Output of a DFT surrogate for known or invented materials.

With ML-r2SCAN+rVV10, we obtain for Cr3TiTe8 in P-3m1, #164 a plasma frequency of 2.97 eV.
With ML-r²SCAN, we obtain for Ba2Sr2Mg7Al7Si2 in Imm2, #44 a bulk modulus of 45.9 GPa.